crystal; symmetry; case; functional; remark; result
Sr6TiO8; Fm-3m; neutral O vacancy, O-rich; ML-r²SCAN; -; defect formation energy 6.47 eV
hexagonal tungsten diselenide; P6_3/mmc; S_Se defect; an ML model of the study of a defect (r²SCAN+rVV10, against HSE06's band edges); further charges may be stable; defect's formation energy in mid-gap, under the growth that favours it 0.03 eV